Rough figures, taken from calculations and perturbed at random

alpha-Al2O3 [R-3c], F on O's site next to Ti on Al's site; approximate HSE06 hybrid DFT; E(+1/0) - E_VBM: 5.56 eV